Estimates, from a fitted model

For each compound: ML-estimated band gap [electron volts]; ML-estimated static dielectric constant
Ba₂In₁.₉As₀.₁Se₅: 2.1 13.6
Gd₁.₄La₀.₆VNiO₆: 1.3 20.7
Co₁.₉₅Rh₁.₀₅O₄: 1.6 11.4
Dy₂GeS₅: 2.3 14.9
La₄Ti₃O₁₁.₀₄Te₀.₉₆: 2.0 48.4
R-3m Zr₀.₂₅V₀.₇₅Br: 1.0 10.0
CaNO₂P: 5.8 10.5
Fddd CaHgSnS4: 2.5 13.4